Estimates, from a fitted model

Columns: ML-estimated work function [eV]; ML-estimated microhardness [GPa]; ML-estimated total thermal conductivity [W/(m K)]
Ca₀.₈₃La₀.₁₇B₆ 2.70, 27.8, 17.8
PrHo3S6 4.31, 3.36, 1.49
NbAg₂ 4.43, 2.02, 47.4
S₄ZrW 5.37, 3.55, 8.8
TlCo₂Cu₂PO₈ 5.89, 6.1, 2.44
Y6S5 2.81, 3.49, 15.6
BiAl2S4 5.33, 2.26, 1.64
triclinic ZnIn₂TeS₃ [P1, no. 1] 5.38, 2.19, 2.06